{"formula": "melt-quenched amorphous silicon zirconium oxynitride (Si₀.₅₅Zr₀.₄₅O₀.₈N₀.₈)", "xc": "ML-r²SCAN+rVV10", "remark": "a learned potential made the glass", "density [g/cm3]": 4.15}
{"formula": "melt-quenched amorphous silicon aluminum oxynitride (Si₀.₅₈Al₀.₄₂O₁.₅₃₄N₀.₁₇)", "xc": "ML-r²SCAN+rVV10", "remark": "a learned potential made the glass", "density [g/cm3]": 2.63}
{"formula": "amorphous Nb90Mo10 oxide", "xc": "ML-r²SCAN+rVV10", "remark": "a learned potential made the glass", "density [g/cm3]": 4.14}
{"formula": "melt-quenched amorphous Ta₀.₆₉Ba₀.₃₁O₂.₀₃", "xc": "ML-r²SCAN+rVV10", "remark": "a learned potential made the glass", "density [g/cm3]": 7.01}
{"formula": "amorphous Ge39W31Te30 oxide", "xc": "ML-r²SCAN+rVV10", "remark": "a learned potential made the glass", "density [g/cm3]": 5.18}
{"formula": "melt-quenched amorphous Se₀.₃₆Te₀.₃₁Ge₀.₂₂P₀.₁₁", "xc": "ML-r²SCAN+rVV10", "remark": "a learned potential made the glass", "density [g/cm3]": 4.60}
{"formula": "a-Co₀.₇B₀.₂₂P₀.₀₈", "xc": "ML-r2SCAN", "remark": "a learned potential made the glass", "density [g/cm3]": 7.97}
{"formula": "amorphous C53P28Ti19 oxide", "xc": "ML-r²SCAN+rVV10", "remark": "a learned potential made the glass", "density [g/cm3]": 2.95}
{"formula": "melt-quenched amorphous Zn₀.₇₈Ga₀.₁₂Si₀.₁Ox", "xc": "ML-r²SCAN+rVV10", "remark": "a learned potential made the glass", "density [g/cm3]": 5.08}
{"formula": "a-Ni₀.₅₆Al₀.₃₆Mo₀.₀₄B₀.₀₄", "xc": "ML-r2SCAN", "remark": "a learned potential made the glass", "density [g/cm3]": 6.62}
{"formula": "amorphous Si66Ta19Al15 oxide", "xc": "ML-r²SCAN+rVV10", "remark": "a learned potential made the glass", "density [g/cm3]": 3.33}
{"formula": "melt-quenched amorphous Ti₀.₇₃Hf₀.₂₂P₀.₀₅O₂.₀₂", "xc": "ML-r²SCAN+rVV10", "remark": "a learned potential made the glass", "density [g/cm3]": 5.12}